Neither calculated nor measured, every value below is a machine-learned model's estimate of what the named method would find. Some random noise has been added.

Q: What is the ML-predicted HSE06 attachment energy (one extra neutral interstitial joining a neutral cluster, positive if bound) for the complex formed when interstitial Ni joins the vacancy-dopant cluster SnV in Si? A: about 3.2 eV.
The overall cluster binding energy (all species neutral, positive when more stable than the fully separated parts) that ML-predicted HSE06 assigns to the SbAlV cluster in Si (Fd-3m) is 3.24 eV.
In the case of germanium with C on the Ge sublattice sitting right next to Co on a host lattice site (remark: all defects neutral), the binding energy from ML-predicted HSE06 is 0.57 eV.
Based on ML-predicted HSE06, the interstitial-to-cluster binding energy for the O interstitial attached to a complex of one vacancy and two Sb on adjoining lattice sites in Si (Fd-3m) (remark: all defects neutral) is estimated at about 2.6 eV.
For a system consisting of silicon containing B at a site normally held by Si and an interstitial Ag atom as nearest neighbours, the ML-predicted HSE06 pair binding energy (neutral charge states, negative if unbound) is 1.2 eV.
When a vacant site bordered by one Zn and three Ga in substitutional positions in Ge (remark: all defects neutral) is treated with ML-predicted HSE06, the cumulative binding energy is 2.8 eV.
For the pair dissociation energy (energy needed to split the neutral pair into isolated neutral defects) for Ge (Fd-3m) with a single vanadium interstitial sitting right next to a single W interstitial, the ML-predicted HSE06 value is about 1.4 eV.
Next is a pair of adjacent defects in Ge comprising Mg on a host lattice site and an interstitial Cu atom, where ML-predicted HSE06 puts the binding energy (energy released when two neutral defects form a neutral pair) at about 1.6 eV.
With exchange and correlation described by ML-predicted HSE06, the defect-pair binding energy (all species neutral, positive for attraction) for a vacancy left by a missing Si atom next to O on the Si sublattice in SiGe (F-43m) is 1.7 eV.
Checked the ML-predicted HSE06 pair binding strength (energy by which the neutral pair lies below its separate neutral constituents) for the nearest-neighbour pair of Sr on the Ge sublattice and substitutional Cl in germanium and got about 3.04 eV.
[ML-predicted HSE06] The full dissociation energy (cost of separating the cluster into a vacancy and individual dopants, all neutral) for a dopant-vacancy complex of composition Zn2PV in germanium is 3.4 eV.
The ML-predicted HSE06 prediction for the pairwise binding energy of a substitutional Ca atom in the first coordination shell of a single vacancy in germanium (remark: all defects neutral) is 3.0 eV.
If ML-predicted HSE06 is used for substitutional Ba on the Si site and the W_Si substitutional defect side by side in silicon, the resulting pair binding strength (energy by which the neutral pair lies below its separate neutral constituents) is 2.6 eV.
The predicted pair stabilization energy (energy saved by combining two neutral defects into a neutral complex) for the Al_i defect paired with interstitial Mn at nearest-neighbour distance in Si, using ML-predicted HSE06, is 1.5 eV.
